Surrogate-model predictions

formula & method & remark & work of separation [J/m²] \\
\hline
rhombohedral Ni3S2(10-11)/hexagonal Sc5Ge3(0001) stack & ML-r2SCAN+rVV10 & - & 2.9 \\
monoclinic Pd7Se2(10-1)/cubic YZn(100) stack & ML-r2SCAN+rVV10 & - & 4 \\
face-centered cubic Pt(110)/trigonal Ni2In3(0001) stack & ML-r2SCAN+rVV10 & - & 4 \\
cubic LaRh2(100)/C15 PrPt2(100) stack & ML-r2SCAN+rVV10 & - & 4.2 \\
hexagonal Mg(0001)/tetragonal BaWO4(112) stack & ML-r2SCAN+rVV10 & this method failed a lab check: work of separation & 0.5 \\
CsCl-type PrMg(110)/orthorhombic CdP2(100) stack & ML-r2SCAN+rVV10 & this method failed a lab check: work of separation & 1.5 \\
orthorhombic Pd2B(110)/trigonal Ac2O3(0001) stack & ML-r2SCAN+rVV10 & this method failed a lab check: work of separation & 1.5 \\
hexagonal Zr5Si3(10-10)/antifluorite Na2O(110) stack & ML-r2SCAN+rVV10 & this method failed a lab check: work of separation & 2.2 \\